Task: estimate the ML-HSE06 hybrid DFT result for Cu2Y2O2IS in P4mm, #99.
Answer: optical permittivity ε_opt 5.9

Q: What does ML-r2SCAN meta-GGA give for Ca6Mn2O in Fm-3m?
A: The B0 is 31 GPa.

Task: estimate the ML-r2SCAN with HSE06 band edges result for a Zr2Rh/AlGaN2(0001) Schottky junction (remark: this method failed a lab check).
Answer: n-type SBH 1.0 eV

Task: estimate the ML-r2SCAN+rVV10 result for InBi3S6 in R3m, #160.
Answer: B0 39 GPa

Task: estimate the ML-r2SCAN meta-GGA result for V2WSc8 in C2/m.
Answer: formation energy per atom 0.1 eV atom⁻¹

Q: What does ML-r2SCAN meta-GGA give for a dilute Al solute in Ta in Im-3m?
A: The heat of solution with respect to the pure elemental solute is -0.4 eV.

Q: What does ML-r2SCAN meta-GGA give for Ca4S3 in R-3m?
A: The formation energy per atom is -2.1 eV atom⁻¹.

Task: estimate the ML-r2SCAN+rVV10 result for InSn4KTe4 in P2/m, #10.
Answer: B0 29 GPa

Q: What does ML-r2SCAN+rVV10 give for GaPSe2S2 in C2, #5?
A: The lattice contribution to the thermal conductivity at 300 K (directional average, single isotope per element, r2SCAN + BTE) is 5 W/m·K.

Q: What does ML-r2SCAN meta-GGA give for RbSn2 in P63/mmc?
A: The electrical resistivity at 300 K is 50 μΩ·cm.

Task: estimate the ML-r2SCAN+rVV10 with HSE06 band edges result for Pnma Ni3B(010) on R-3m CuGaO2(01-12) (remark: this method failed a lab check).
Answer: n-type SBH 1.0 eV

Q: What does ML-HSE06 hybrid DFT give for amorphous Si64Pt36 oxynitride with 27% N (remark: a learned potential made the glass)?
A: The predicted band gap Eg including band-tail states is 3.2 eV.

Task: estimate the ML-DFT (PBEsol) result for niobium monoarsenide (NbAs) in I4_1md, #109.
Answer: B0 177 GPa

Q: What does ML-HSE06 + spin-orbit coupling give for the junction between GaAs0.875Sb0.125 and AlAs0.9375P0.0625, strained to AlP (001) (remark: this method failed a lab check)?
A: The conduction band discontinuity ΔEc (positive if higher in AlAs0.9375P0.0625) is -0.3 eV.

Q: What does ML-r2SCAN+rVV10 give for a-TiO2–SiO2–ZrO2–GeO2 (30 mol% TiO2, 29 mol% SiO2, 21 mol% ZrO2, 20 mol% GeO2) (remark: a learned potential made the glass)?
A: The density (d) is 3.7 g cm⁻³.

Task: estimate the ML-r2SCAN meta-GGA result for a (110)-oriented surface of ScSr4O5 in I4/m, #87.
Answer: E_surf 0.5 J/m2